Q: What does ML-r²SCAN give for Ca<sub>2</sub>Pd<sub>2</sub>Sn<sub>3</sub> (C2/m, #12)?
A: The spectral reflectance R(λ) at 633 nm is 58.2 %.

Task: estimate the ML-r²SCAN result for Pt6AgGa (P4/mmm).
Answer: spectral reflectance R(λ) at 633 nm 65.8 %

Task: estimate the ML-r²SCAN result for HfNi4Pd (F-43m).
Answer: spectral reflectance R(λ) at 633 nm 65.4 %

Task: estimate the ML-r²SCAN result for SrY<sub>2</sub>Zn<sub>7</sub>Ga<sub>4</sub>Sn (Pm, #6).
Answer: spectral reflectance R(λ) at 633 nm 60.9 %

Q: What does ML-r²SCAN give for La<sub>6</sub>Y<sub>4</sub>Ho<sub>10</sub>Mn<sub>15</sub>Zn<sub>15</sub>Ga<sub>10</sub> (Amm2, #38)?
A: The spectral reflectance R(λ) at 633 nm is 56.3 %.

Q: What does ML-r²SCAN give for HfSnMoRh (P4mm, #99)?
A: The spectral reflectance R(λ) at 633 nm is 51.0 %.

Q: What does ML-r²SCAN give for Sc5TiPt6 (Cmmm)?
A: The spectral reflectance R(λ) at 633 nm is 63.3 %.

Task: estimate the ML-r²SCAN result for Sc<sub>12</sub>Pt<sub>5</sub>Ga (P-6m2, #187).
Answer: spectral reflectance R(λ) at 633 nm 54.0 %

Task: estimate the ML-r²SCAN result for Hf3Mg2Zr3N8 (Pmmn).
Answer: spectral reflectance R(λ) at 633 nm 62.2 %

Task: estimate the ML-r²SCAN result for Al<sub>3</sub>V<sub>2</sub>Zn<sub>2</sub>Fe<sub>5</sub> (Fmm2, #42).
Answer: spectral reflectance R(λ) at 633 nm 55.5 %

Q: What does ML-r²SCAN give for KTlNi2Pd2S4 (I4/mmm)?
A: The spectral reflectance R(λ) at 633 nm is 37.8 %.

Q: What does ML-r²SCAN give for ScGe5Os2Rh (R-3m)?
A: The spectral reflectance R(λ) at 633 nm is 46.6 %.

Task: estimate the ML-r²SCAN+rVV10 result for BiTa<sub>3</sub>S<sub>6</sub> (P-62m, #189).
Answer: spectral reflectance R(λ) at 633 nm 32.2 %

Task: estimate the ML-r²SCAN result for Ni3Rh2 (I4/mmm).
Answer: spectral reflectance R(λ) at 633 nm 72.8 %

Task: estimate the ML-r²SCAN result for Sr4Mn5Co6Ge2As7Au8 (P-4m2).
Answer: spectral reflectance R(λ) at 633 nm 48.4 %

Task: estimate the ML-r²SCAN result for La<sub>9</sub>Co<sub>2</sub>Ag<sub>4</sub>Ir<sub>3</sub> (Cmmm, #65).
Answer: spectral reflectance R(λ) at 633 nm 54.4 %

Task: estimate the ML-r²SCAN result for Ca<sub>3</sub>ScHf<sub>2</sub>P<sub>6</sub> (C2/m, #12).
Answer: spectral reflectance R(λ) at 633 nm 41.0 %

Q: What does ML-r²SCAN give for Ti<sub>3</sub>Rh<sub>4</sub>Cu (Fm-3m, #225)?
A: The spectral reflectance R(λ) at 633 nm is 48.6 %.

Task: estimate the ML-r²SCAN result for Ca<sub>12</sub>MgCu<sub>6</sub> (I4mm, #107).
Answer: spectral reflectance R(λ) at 633 nm 74.8 %

Q: What does ML-r²SCAN give for Zr<sub>6</sub>TaNi<sub>5</sub> (Immm, #71)?
A: The spectral reflectance R(λ) at 633 nm is 57.6 %.

Q: What does ML-r²SCAN give for Ta<sub>3</sub>V<sub>3</sub>Sb<sub>2</sub> (R32, #155)?
A: The spectral reflectance R(λ) at 633 nm is 59.1 %.

Task: estimate the ML-r²SCAN result for GaSm6AuBa2 (P4mm).
Answer: spectral reflectance R(λ) at 633 nm 55.9 %

Q: What does ML-r²SCAN give for Mg4PtBi (C2/c)?
A: The spectral reflectance R(λ) at 633 nm is 57.1 %.

Q: What does ML-r²SCAN give for Hf<sub>2</sub>PtAu (P2<sub>1</sub>/m, #11)?
A: The spectral reflectance R(λ) at 633 nm is 53.3 %.

Q: What does ML-r²SCAN+rVV10 give for Sr<sub>3</sub>La<sub>6</sub>BiSe<sub>9</sub> (I4<sub>1</sub>/amd, #141)?
A: The spectral reflectance R(λ) at 633 nm is 12.5 %.

Q: What does ML-r²SCAN+rVV10 give for Ba<sub>5</sub>Sr<sub>6</sub>LiZn<sub>16</sub>Ir<sub>3</sub> (R3m, #160)?
A: The spectral reflectance R(λ) at 633 nm is 57.0 %.

Task: estimate the ML-r²SCAN result for Ta<sub>7</sub>VGeC<sub>2</sub> (C2, #5).
Answer: spectral reflectance R(λ) at 633 nm 54.4 %

Q: What does ML-r²SCAN+rVV10 give for Ba2Pt2SnGe (P4mm)?
A: The spectral reflectance R(λ) at 633 nm is 50.1 %.

Task: estimate the ML-r²SCAN result for CoNiRh<sub>6</sub> (P4/mmm, #123).
Answer: spectral reflectance R(λ) at 633 nm 77.2 %

Task: estimate the ML-r²SCAN+rVV10 result for Sr4Bi2Ga (I-42d).
Answer: spectral reflectance R(λ) at 633 nm 35.0 %

Q: What does ML-r²SCAN give for In2Cu2Sn (Immm)?
A: The spectral reflectance R(λ) at 633 nm is 81.1 %.

Q: What does ML-r²SCAN give for Ca<sub>3</sub>Ir (Pnma, #62)?
A: The spectral reflectance R(λ) at 633 nm is 51.5 %.